A fitted model's guesses for known or invented materials

ML-DFT (r2SCAN) run on Ga₆Rh₆La₄Na (Imm2) finished: Poisson ratio = 0.35
ML-r2SCAN+rVV10 run on C₁₁H₂₀S₂O (P2₁) finished: density of states effective mass for electrons = 6 m0